{"formula": "holmium rhodium silicide (Ho2RhSi3)", "sg": "#194", "xc": "ML-r²SCAN", "reflectance (633 nm) [%]": 51.0}
{"formula": "hafnium gold silicide (Hf2Au2Si)", "sg": "#65", "xc": "ML-r²SCAN", "reflectance (633 nm) [%]": 51.7}
{"formula": "La8YSc10", "sg": "Pmmm", "xc": "ML-r²SCAN", "reflectance (633 nm) [%]": 62.3}
{"formula": "Pt6ZnAl intermetallic", "sg": "#123", "xc": "ML-r²SCAN", "reflectance (633 nm) [%]": 58.2}
{"formula": "Nb5Ru10GeB4", "sg": "P4/m", "xc": "ML-r²SCAN", "reflectance (633 nm) [%]": 55.5}
{"formula": "LaSmAl4Cr4 intermetallic", "sg": "#160", "xc": "ML-r²SCAN", "reflectance (633 nm) [%]": 52.6}
{"formula": "ScRuZn3", "sg": "Pm-3m", "xc": "ML-r²SCAN", "reflectance (633 nm) [%]": 51.5}
{"formula": "Ru3Cu intermetallic", "sg": "#166", "xc": "ML-r²SCAN", "reflectance (633 nm) [%]": 73.3}
{"formula": "ordered SnTe2.5Se2.5", "sg": "#156", "xc": "ML-r2SCAN+rVV10", "reflectance (633 nm) [%]": 48.7}
{"formula": "Cu14ZnAl intermetallic", "sg": "#38", "xc": "ML-r²SCAN", "reflectance (633 nm) [%]": 80.1}
{"formula": "ZnSn intermetallic", "sg": "#194", "xc": "ML-r²SCAN", "reflectance (633 nm) [%]": 82.7}
{"formula": "scandium magnesium platinum carbide (Sc4MgPtC2)", "sg": "#166", "xc": "ML-r²SCAN", "reflectance (633 nm) [%]": 46.4}
{"formula": "TiNbVW", "sg": "F-43m", "xc": "ML-r²SCAN", "reflectance (633 nm) [%]": 53.0}
{"formula": "Hf2Nb4Fe5 intermetallic", "sg": "#72", "xc": "ML-r²SCAN", "reflectance (633 nm) [%]": 58.5}
{"formula": "Ni2Pd2GeSi", "sg": "#99", "xc": "ML-r²SCAN", "reflectance (633 nm) [%]": 53.5}
{"formula": "Ca3PdIn3Ga2 intermetallic", "sg": "#189", "xc": "ML-r²SCAN", "reflectance (633 nm) [%]": 63.2}